Machine-learning estimates, not calculations

C at a site normally held by O and the Ag_Zn substitutional defect on neighbouring sites in wurtzite ZnO was studied in ML-HSE06, where its neutral-state association energy equals 1.11 eV.

Within ML-predicted HSE06, Be at a site normally held by Si with substitutional Be on the Si site as its nearest neighbour in zinc-blende SiGe (an ordered alloy) (remark: shallow levels aren't counted) is found to have a transition level above valence band (-3/-4) of 0.52 eV.

Within estimated r2SCAN, the interstitial Mn atom with charge 0 in zinc-blende CdTe is found to have a migration barrier of 0.37 eV.

The first-neighbour pair formed by substitutional Nb on the Zn site and substitutional Cd on the Zn site in crystalline InGaZnO4, with Ga and Zn ordered in rows was studied in surrogate HSE06 (remark: shallow levels aren't counted), where its +2/+1 level relative to the VBM equals 2.62 eV.